Machine-learning estimates, not calculations

Formula, Functional, Remark, Work of separation (WoS) [J m⁻²]
In2O3(110) on a Ba2BiSbO6(10-14) substrate, ML-predicted r2SCAN+rVV10, -, 1.23
BaMoO3(110) on a MgSiAs2(101) substrate, ML-predicted r2SCAN+rVV10, this method failed a lab check: work of separation, 1.24
As2Te3(001) on a Sm2O2Se(01-11) substrate, ML-predicted r2SCAN+rVV10, -, 0.36
rhombohedral LaAlO3(10-11) on a GeF2(101) substrate, ML-predicted r2SCAN+rVV10, -, 1.32
Pd20Te7(11-20) on a Ba2OTe(001) substrate, ML-predicted r2SCAN+rVV10, this method failed a lab check: work of separation, 0.87
TiH2(101) on a V3S(101) substrate, ML-predicted r2SCAN+rVV10, -, 2.68
Pmmn CuTe(001) on Fm-3m LaN(100), ML-predicted r2SCAN+rVV10, this method failed a lab check: work of separation, 0.66
Ti6Ge5(010) on a RuAl2(101) substrate, ML-predicted r2SCAN+rVV10, this method failed a lab check: work of separation, 3.14
FePt(100) on a NdZn(110) substrate, ML-predicted r2SCAN+rVV10, -, 3.59
Ta2Si(112) on a CsCuO(110) substrate, ML-predicted r2SCAN+rVV10, this method failed a lab check: work of separation, 1.08
TiAl(001) on a Hf5Te4(110) substrate, ML-predicted r2SCAN+rVV10, -, 2.34
RbCaF3(110) on a CdTe(110) substrate, ML-predicted r2SCAN+rVV10, -, 0.63
P6/mmm YCu5(10-10) on Pnma NiSi(001), ML-predicted r2SCAN+rVV10, -, 3.39
Pm-3m VRh3(110) on I-42d ZnGeP2(110), ML-predicted r2SCAN+rVV10, this method failed a lab check: work of separation, 3.69
V8N(100) on a cubic TaN(100) substrate, ML-predicted r2SCAN+rVV10, -, 4.27
In(001) on a CaWO4(101) substrate, ML-predicted r2SCAN+rVV10, this method failed a lab check: work of separation, 0.44
Fm-3m YH2(111) on Fm-3m Al(111), ML-predicted r2SCAN+rVV10, -, 1.53
HgCdO2(11-1) on a CsS(010) substrate, ML-predicted r2SCAN+rVV10, -, 0.51
cubic TaN(100) on a BaBr2(100) substrate, ML-predicted r2SCAN+rVV10, this method failed a lab check: work of separation, 0.51
PdGa(111) on a ThO2(111) substrate, ML-predicted r2SCAN+rVV10, this method failed a lab check: work of separation, 1.13
Ba3MgNb2O9(11-20) on a Sr3SiO(100) substrate, ML-predicted r2SCAN+rVV10, -, 1.01
I4/mmm In(101) on F-43m BeS(100), ML-predicted r2SCAN+rVV10, this method failed a lab check: work of separation, 0.65
P63/mcm Hf5Ge3(0001) on Pm-3m CoAl(110), ML-predicted r2SCAN+rVV10, -, 3.29
Fd-3m Ge(110) on Pnma MoO3(100), ML-predicted r2SCAN+rVV10, -, 0.7